Machine-learning estimates for real and hypothetical materials (not calculations)

We ran ML-r²SCAN on MnPd4AgGa2 (space group P4/mmm) and found that its heat of formation is -0.5 eV per atom.
When the crystalline Mo<sub>3</sub>NbC<sub>4</sub>/amorphous HfSiO<sub>4</sub> interface is calculated with ML-r²SCAN (remark: a learned potential made the glass), the unrelaxed W<sub>sep</sub> is 0.8 J/m².
We ran ML-r²SCAN with HSE06's shift on amorphous Si<sub>0.57</sub>P<sub>0.28</sub>Sn<sub>0.15</sub>O<sub>1.048</sub>N<sub>0.728</sub> (remark: a learned potential made the glass; this method failed a lab check) and found that its predicted optical band gap (Tauc) is 4.2 eV.
When BaCuMgInSe<sub>4</sub> (space group No. 82) is calculated with ML-r²SCAN, the ε(0) is 12.
We ran ML-r²SCAN on Ca<sub>5</sub>Si<sub>2</sub>N<sub>6</sub> (space group No. 12) and found that its m<sub>e</sub>* is 0.8 m_e.
We ran ML-r²SCAN+rVV10 with HSE06 band edges on the NbRu(101)/YOF(0001) interface (remark: this method failed a lab check) and found that its electron Schottky barrier is 2.2 eV.
When the Ge<sub>0.4375</sub>Si<sub>0.5625</sub>/Si<sub>0.875</sub>Ge<sub>0.0625</sub>Sn<sub>0.0625</sub> interface on Ge(110) is calculated with ML-HSE06 with spin–orbit coupling (remark: this method failed a lab check), the valence band offset (first layer relative to the second layer) is 0.1 eV.
When a neutral phosphorus vacancy in K<sub>3</sub>NaZnP<sub>14</sub> (space group No. 1) (P-rich) is calculated with ML-r²SCAN+rVV10, the formation energy is 1.1 eV.
When the (110) surface of NiNb2O6 (space group P42/mnm) is calculated with ML-RPBE, the E<sub>ads</sub>(H) from RPBE is -0.9 eV.
We ran ML-r²SCAN on the (110) surface of Sc2MgSi2 (space group P4/mbm) and found that its electron work function is 3.5 eV.
When Ga<sub>3</sub>ScN<sub>4</sub> (space group No. 8) (at 300 K) is calculated with ML-r²SCAN, the monoisotopic lattice thermal conductivity is 73 W/m·K.
We ran ML-r²SCAN+rVV10 with HSE06 band edges on CaO<sub>2</sub>H<sub>2</sub>(0001)/Bi<sub>2</sub>O<sub>2</sub>Se(101) and found that its valence band offset (film relative to the substrate) is -2.2 eV.
When a film of ZrRu<sub>2</sub> on O-terminated diamond(100) is calculated with ML-r²SCAN, the interfacial energy per unit area (γ<sub>int</sub>) is -3.9 J/m².
We ran ML-HSE on Cs<sub>3</sub>RbCl<sub>4</sub> (space group No. 65) and found that its predicted electronic band gap is 6.2 eV.
We ran ML-r²SCAN on the (111) surface plane of YSc<sub>2</sub>Al<sub>9</sub>Si<sub>5</sub> (space group No. 8) and found that its electron work function is 4.1 eV.
When Pb solute in Ag at 500 K is calculated with ML-r²SCAN, the free energy of grain boundary segregation is -0.3 eV.
We ran ML-r²SCAN+rVV10 with HSE06 band edges on monolayer WS<sub>2</sub> in contact with graphite (remark: this method failed a lab check) and found that its electron Schottky barrier is 0.7 eV.
When TlIn2NpBr6 (space group R3) is calculated with ML-r²SCAN and r²SCAN+rVV10, the ε(0) is 12.
When ZrB (space group No. 63) is calculated with ML-r²SCAN (remark: without LO-TO splitting), the highest Γ-point phonon frequency is 650 cm⁻¹.
We ran ML-RPBE on the (011) surface plane of Dy<sub>3</sub>CS<sub>2</sub> (space group No. 71) and found that its E<sub>ads</sub>(C) from RPBE is 2.5 eV.
We ran ML-r²SCAN+rVV10 on BaSn<sub>2</sub>TeSe<sub>2</sub> (space group No. 164) and found that its predicted electronic band gap is 0.9 eV.
When the (10-11) surface plane of AgCoO<sub>2</sub> (space group No. 194) (from the bulk band edges) is calculated with ML-r²SCAN+U, the ionization potential (IP) is 5.0 eV.
We ran ML-r²SCAN on amorphous 71HfO<sub>2</sub>·29Al<sub>2</sub>O<sub>3</sub> (remark: a learned potential made the glass) and found that its DC dielectric constant is 15.
When Pd(001) on SiC(10−10) (4H structure) is calculated with ML-r²SCAN+rVV10 with HSE06 band edges, the electron Schottky barrier is 2.0 eV.
When amorphous 67.3Al<sub>2</sub>O<sub>3</sub>·14.5Ta<sub>2</sub>O<sub>5</sub>·18.2TiO<sub>2</sub> is calculated with ML-r²SCAN+rVV10 (remark: a learned potential made the glass), the Young's modulus (Y) is 146 GPa.
When amorphous Ge<sub>35</sub>Si<sub>29</sub>Te<sub>19</sub>Se<sub>17</sub> is calculated with ML-r²SCAN+rVV10 (remark: a learned potential made the glass), the dens. is 4.4 g/cm^3.
When RbAuUTe<sub>3</sub> (space group No. 63) is calculated with ML-r²SCAN+rVV10, the predicted electronic band gap is 0.4 eV.
When a film of YGa<sub>2</sub> on CdSe(10-10) is calculated with ML-r²SCAN, the interfacial energy per unit area (γ<sub>int</sub>) is -0.4 J/m².
We ran ML-r²SCAN on the largely disordered ScV/amorphous HfO<sub>2</sub> interface (remark: a learned potential made the glass) and found that its unrelaxed W<sub>sep</sub> is 4.4 J/m².
When P-3m1 MgCl2(0001) on P63/mmc Ti(10-11) is calculated with ML-r²SCAN+rVV10 (remark: this method failed a lab check), the work of separation is 0.6 J/m².
We ran ML-r²SCAN+rVV10 on the (10-11) surface plane of Na<sub>2</sub>Te (space group No. 164) and found that its specific surface energy is 0.3 J/m².
We ran ML-r²SCAN with HSE06 band edges on nitrogen replacing silicon in BaSi(PO<sub>4</sub>)<sub>2</sub> (space group No. 12) (remark: further charges may be stable) and found that its (1+/0) CTL above the VBM is 1.9 eV.